Surrogate-model predictions

Crystal, Space group, Case, Functional, Remark, Result
monoclinic ZrO2, -, (Fe_i + Ta_Zr) complex, ML-predicted HSE06 hybrid DFT, shallow levels aren't counted, transition level above valence band (+2/+1) 3.41 eV
α-quartz GeO2, -, (S_O + Be_Ge) complex, ML-estimated HSE06 hybrid DFT, shallow levels aren't counted, transition level above valence band (0/-1) 3.59 eV
diamond cubic Si, Fd-3m, (Li_i + Te_Si) complex, ML-HSE06 hybrid DFT, shallow levels aren't counted, transition level above valence band (+3/+2) 0.23 eV
β-Ga2O3, C2/m, (Sr_Ga + As_Ga) complex, ML-HSE06 hybrid DFT, shallow levels aren't counted, transition level above valence band (+2/+1) 0.35 eV
monoclinic HfO2, P21/c, (O_i + B_Hf) complex, estimated HSE06 hybrid DFT, shallow levels aren't counted, transition level above valence band (0/-1) 1.66 eV
wurtzite AlN, P63mc, (Si_N + Fe_Al) complex, ML-predicted HSE06 hybrid DFT, shallow levels aren't counted, transition level above valence band (+1/0) 2.07 eV
wurtzite GaN, P63mc, Mn on Ga's site next to Zr on Ga's site, ML-estimated HSE06 hybrid DFT, shallow levels aren't counted, transition level above valence band (+2/+1) 0.41 eV
Si2N2O, Cmc21, (O_i + Se_N) complex, surrogate HSE06 hybrid DFT, shallow levels aren't counted, transition level above valence band (-1/-3) 6.32 eV
HfSiO4, I41/amd, (S_O + Ga_O) complex, surrogate HSE06 hybrid DFT, shallow levels aren't counted, transition level above valence band (0/-1) 3.81 eV
HfZrO4, Pc, "(F_i + V_Zr) complex, alloy with ordered site occupancy", ML-predicted HSE06 hybrid DFT, shallow levels aren't counted, transition level above valence band (-3/-5) 2.53 eV
C, Fd-3m, O on C's site next to interstitial K, surrogate HSE06 hybrid DFT, shallow levels aren't counted, transition level above valence band (+2/+1) 0.56 eV
α-Al2O3, -, (Zr_Al + I_O) complex, surrogate HSE06 hybrid DFT, shallow levels aren't counted, transition level above valence band (0/-1) 7.34 eV
4H-SiC, P63mc, (P_C + In_Si) complex, estimated HSE06 hybrid DFT, shallow levels aren't counted, transition level above valence band (+1/0) 0.06 eV